Machine-learning estimates, not calculations

wurtzite AlN (P63mc), P on Al's site next to Sc on Al's site | ML-HSE06 hybrid DFT (remark: shallow levels aren't counted) | ε(2+/0) − Ev 3.76 eV
4H-SiC, complex formed by the Mn interstitial and Al substituting for Si (Mn_i–Al_Si) | ML-predicted HSE06 hybrid DFT (remark: shallow levels aren't counted) | ε(2+/+) − Ev 0.67 eV
β-Ga2O3 (C2/m), interstitial Cr next to interstitial O | surrogate HSE06 hybrid DFT (remark: shallow levels aren't counted) | ε(+/0) − Ev 2.77 eV
monoclinic HfO2 (P21/c), Ca on Hf's site next to P on O's site | surrogate HSE06 hybrid DFT (remark: shallow levels aren't counted) | ε(+/−) − Ev 2.96 eV
monoclinic ZrO2 (P21/c, no. 14), complex formed by the H interstitial and Li substituting for Zr (H_i–Li_Zr) | ML-HSE06 hybrid DFT (remark: shallow levels aren't counted) | ε(0/2−) − Ev 1.5 eV
sinoite (Si2N2O), complex formed by the K interstitial and the Cr interstitial (K_i–Cr_i) | estimated HSE06 hybrid DFT (remark: shallow levels aren't counted) | ε(0/−) − Ev 5.1 eV
ZB GaAs, complex formed by the Ni interstitial and Ba substituting for Ga (Ni_i–Ba_Ga) | ML-estimated HSE06 hybrid DFT (remark: shallow levels aren't counted) | ε(0/−) − Ev 0.58 eV
rock-salt MgO, complex formed by a Mg vacancy defect and As substituting for O (VMg–AsO) | ML-predicted HSE06 hybrid DFT (remark: shallow levels aren't counted) | ε(2−/3−) − Ev 4.38 eV
tetragonal TiSrO3 (I4/mcm, no. 140), complex formed by Nb substituting for Sr and Li substituting for Sr (NbSr–LiSr) | ML-predicted HSE06 hybrid DFT (remark: shallow levels aren't counted) | ε(3+/2+) − Ev 0.22 eV
bixbyite In2O3 (Ia-3, no. 206), complex formed by the vanadium interstitial and Mo substituting for In | surrogate HSE06 hybrid DFT (remark: shallow levels aren't counted) | ε(3+/2+) − Ev 1.71 eV
HfZrO4 (Pc), As on Zr's site next to Ga on Hf's site, an ordered alloy | ML-HSE06 hybrid DFT (remark: shallow levels aren't counted) | ε(2+/+) − Ev 0.54 eV
C (Fd-3m), Cl on C's site next to Ti on C's site | surrogate HSE06 hybrid DFT (remark: shallow levels aren't counted) | ε(+/0) − Ev 3.29 eV